Estimates for ideal, clean interfaces

Compound; Theory; Work of separation [J/m²]
Ba2PdF6(100)/BaO2(001) interface; estimated r2SCAN+rVV10; 0.6
FeAl3Si2(100)/TaRu(101) interface; estimated r2SCAN+rVV10; 3.9
cubic La(100)/TaO2(100) interface; estimated r2SCAN+rVV10; 1.7
Sr2TiO4(001)/Xe(100) interface; estimated r2SCAN+rVV10; 0.2